A fitted model's guesses

Formula & Symmetry & Method & Conduction-band effective mass [m₀] \\
\hline
As2BaO8Pt & P-3, #147 & ML-r²SCAN & 4.6 \\
PRhSe & Pbca, #61 & ML-r2SCAN+rVV10 & 0.72 \\
As8Ce3LaNPuSr4 & C2/m, #12 & ML-r²SCAN & 23.5 \\
CuNb4NiO12 & C2, #5 & ML-r2SCAN+U & 9.7 \\
K2NiI3F & Immm & ML-r2SCAN+U & 3.2 \\
Al2O10Rb2Sn3 & C2, #5 & ML-r²SCAN & 0.42 \\
Sr6Zn3MoSe2O18 & P-42m & ML-HSE06 with spin-orbit coupling where it matters, over all directions & 0.58 \\
GeNaS7Y3 & Fmm2, #42 & ML-r²SCAN & 0.94 \\
Rb2CaHgBr3F3 & P21/c & ML-r2SCAN+rVV10 & 0.67 \\
Cl6Cs2RbU & Pmmn, #59 & ML-r2SCAN+U+rVV10 & 1.68 \\
Ba3Sc5Tl6B3Se18 & I4mm & ML-r²SCAN & 0.87 \\
CsMgNbO4 & F-43m, #216 & ML-HSE06 with spin-orbit coupling where it matters, over all directions & 0.73 \\
Cd3Cl5Cu3F10In3O3 & Pca2_1, #29 & ML-r2SCAN+rVV10, without spin-orbit coupling, over all directions & 8.1 \\
Br4CoK2 & P2_1/m, #11 & ML-r2SCAN+U+rVV10 & 30 \\
Cu8ScGa7O16 & C2/m & ML-r²SCAN & 0.54 \\
AlNiO3Rb & C2/c, #15 & ML-r2SCAN+U & 11.2 \\
Br6F18Ga2Li8Po3 & P-31m, #162 & ML-r2SCAN+rVV10 & 1.10 \\
Cl5MnRb3 & I4/mcm, #140 & ML-r2SCAN+U+rVV10 & 13.2 \\
Br6CuOs & C2/m, #12 & ML-r2SCAN+rVV10 & 3.8 \\
Cd2InScTe5 & Cmc2_1, #36 & ML-r2SCAN+rVV10 & 0.42 \\
BeHg3Se4 & I-42m, #121 & ML-r²SCAN & 0.060 \\
Nb4O15Pd2 & Pnma, #62 & ML-r²SCAN & 2.08 \\
Cl3F3K4Na4O & P2_1/c, #14 & ML-r2SCAN+rVV10 & 0.51 \\
O4Sc3 & Cc, #9 & ML-r²SCAN & 2.05 \\
Sr(C2H2O4)(C2O4)·2H2O & C2/c, #15 & ML-r2SCAN+rVV10 & 5.7 \\
KN3Ti2 & Cmcm, #63 & ML-r²SCAN & 0.40 \\
Ag2CdSiTe4 & I-4 & ML-r²SCAN & 0.111 \\
Cl6CrIr & P23, #195 & ML-r2SCAN+U+rVV10 & 10.3 \\
NiO3Sc & P6_3mc, #186 & ML-r2SCAN+U & 2.02 \\
CdCl4Fe & C2/m, #12 & ML-r2SCAN+U+rVV10 & 2.02 \\
Al4As4CdTe & R3m, #160 & ML-r²SCAN & 0.37 \\
GaGeO6Ru & P4_2nm, #102 & ML-r²SCAN & 2.43 \\